Machine-learning estimates for real and hypothetical materials:

According to ML-r2SCAN and r2SCAN+rVV10, Dy4Be3Al3As9 (space group P-3m1) has an αe of 61 Å³ per formula unit.
At the ML-r2SCAN and HSE06 level, Mn2AlCr3S8 (space group R-3m) shows an αe of 41 Å³ per formula unit.
At the ML-HSE level, Ba2Nb2TeO10 (space group Pbca) shows an αe of 26 Å³ per formula unit.
According to ML-HSE, MgZn₃Te₄ (space group No. 215) has an αe of 37 Å³ per formula unit.
According to ML-r²SCAN, Na₄(OH)₃Cl (space group No. 11) has an αe of 10 Å³ per formula unit.
According to ML-r2SCAN and r2SCAN+rVV10, Te₃P₄S₃ (space group No. 6) has an αe of 51 Å³ per formula unit.
According to ML-r2SCAN+U and HSE06, Y₅Ir₂O₁₂ (space group No. 31) has an αe of 36 Å³ per formula unit.
At the ML-r²SCAN level, Na₂TaNbO₆ (space group No. 146) shows an αe of 15 Å³ per formula unit.
According to ML-HSE, BaSr₂MgTe₄ (space group No. 63) has an αe of 43 Å³ per formula unit.
At the ML-HSE level, MgCdSeS (space group R3m) shows an αe of 14 Å³ per formula unit.
At the ML-r2SCAN+U and HSE06 level, Sr₃InRhO₆ (space group No. 167) shows an αe of 19 Å³ per formula unit.
At the ML-HSE level, AlTa₃N₆ (space group No. 62) shows an αe of 19 Å³ per formula unit.
According to ML-r2SCAN and r2SCAN+rVV10, CdSe (space group No. 186) has an αe of 9 Å³ per formula unit.
According to ML-r²SCAN, Ba₂P₂SeO₁₀ (space group No. 61) has an αe of 20 Å³ per formula unit.
According to ML-HSE, Tb₄In₂O₉ (space group No. 165) has an αe of 25 Å³ per formula unit.
At the ML-HSE level, C₁₆H₁₃NO₅ (space group No. 2) shows an αe of 31 Å³ per formula unit.
At the ML-HSE level, Ca₆N₃HCl₂ (space group No. 164) shows an αe of 25 Å³ per formula unit.
According to ML-r²SCAN, BaRaGa₂O₅ (space group No. 2) has an αe of 16 Å³ per formula unit.
At the ML-r2SCAN and r2SCAN+rVV10 level, K3InCl6 (space group P-31c) shows an αe of 23 Å³ per formula unit.
According to ML-r2SCAN and r2SCAN+rVV10, SrBe₂As₂ (space group No. 164) has an αe of 17 Å³ per formula unit.
According to ML-HSE, SrAlGe₅O₂N₇ (space group No. 2) has an αe of 26 Å³ per formula unit.
At the ML-r²SCAN level, TiSnO₄ (space group No. 119) shows an αe of 10 Å³ per formula unit.
At the ML-r2SCAN and r2SCAN+rVV10 level, ZnI2 (space group I-42d) shows an αe of 13 Å³ per formula unit.
At the ML-HSE level, HgP₂ (space group No. 194) shows an αe of 14 Å³ per formula unit.
At the ML-r2SCAN+U and HSE06 level, CaTiF₅ (space group No. 15) shows an αe of 6.7 Å³ per formula unit.
At the ML-r²SCAN level, CuGeON (space group No. 26) shows an αe of 7 Å³ per formula unit.
According to ML-r²SCAN, CaSb₂O₆ (space group No. 162) has an αe of 13 Å³ per formula unit.
At the ML-r²SCAN level, La3Gd13Se6O20 (space group R3) shows an αe of 85 Å³ per formula unit.
At the ML-HSE level, ScMo₂O₇F (space group No. 13) shows an αe of 17 Å³ per formula unit.
At the ML-HSE level, Be₂ZnS₃ (space group No. 156) shows an αe of 14 Å³ per formula unit.
According to ML-r²SCAN, Pb₅Zr₃Si₂O₁₅ (space group No. 8) has an αe of 50 Å³ per formula unit.
At the ML-HSE level, NaZnAs (space group No. 129) shows an αe of 11 Å³ per formula unit.